Predictions of a model fitted to DFT (not calculations)

Calculations on a neutral P vacancy in AsPbP3O9 in P-1 (P-rich) with ML-r²SCAN yield a defect formation energy of 9.81 eV.
With ML-r²SCAN, we obtain for a neutral missing Sn atom in MgIrSn in F-43m (Sn-rich) a defect formation energy of 2.86 eV.
Calculations on a neutral missing O atom in Zr34V2O37 in Amm2 (O-rich) with ML-r²SCAN yield a defect formation energy of 4.79 eV.
Calculations on a neutral N vacancy in Li2PaNpN4 in I-4m2 (N-rich) with ML-r²SCAN yield a defect formation energy of 2.90 eV.
Calculations on a neutral missing Ag atom in Ba5MgAg4Pb3 in Pmm2 (Ag-rich) with ML-r²SCAN yield a defect formation energy of 0.37 eV.
With ML-r²SCAN, we obtain for a neutral missing H atom in C3H5NO3 in P2_1/c (H-rich) a defect formation energy of 2.22 eV.
With ML-r²SCAN, we obtain for a neutral missing S atom in BaAgScS3 in Cmcm (S-rich) a defect formation energy of 2.23 eV.
With ML-r²SCAN, we obtain for a neutral missing Ni atom in Y2Co3Ni in R-3m (Ni-rich) a defect formation energy of 1.87 eV.
With ML-r²SCAN, we obtain for a neutral missing Nb atom in Nb6Cr2Si3SnC4 in R-3m (Nb-rich) a defect formation energy of 3.17 eV.
With ML-r2SCAN+U, we obtain for a neutral missing O atom in Mg10Cd4CuNiO16 in P-1 (O-rich) a defect formation energy of 4.00 eV.
Calculations on a neutral missing Sr atom in Sr2Sb2O7 in Cmc2_1 (Sr-rich) with ML-r²SCAN yield a defect formation energy of 10.54 eV.
Calculations on a neutral missing Ba atom in beta-BaCu4S3 (Ba-rich) with ML-r²SCAN yield a defect formation energy of 4.28 eV.